| compound | space group | theory | bulk modulus B [GPa] |
|---|---|---|---|
| Pu4In3Si6Au9 | P4/mmm | ML-r2SCAN | 99 |
| PbSc$_{2}$S$_{4}$ | Fd-3m, #227 | ML-r2SCAN+rVV10 | 70 |
| HfTaMn | I4mm, #107 | ML-r2SCAN | 178 |
| DyGa$_{5}$CuRh$_{3}$ | R-3m, #166 | ML-r2SCAN | 139 |